HgYCuSe2S (Cmcm) by ML-r²SCAN -> vibrational free energy (600 K) -203 meV/atom
LaAgZrO4 (P4/nmm) by ML-HSEsol -> estimated least direct gap 3.4 eV
Ca6FeN5 (P63/mcm) by ML-r2SCAN shifted to the HSE06 gap -> refractive index at 589 nm (across c) 2.5
MnAsSe4 (#12) by ML-r2SCAN+rVV10 -> vibrational free energy (298 K) -28 meV/atom